Machine-learning estimates, not calculations

We ran surrogate HSE06 on mobile interstitial Cl in the +3 charge state in anatase TiO2 and found that its kinetic barrier to long-range diffusion is 1.39 eV.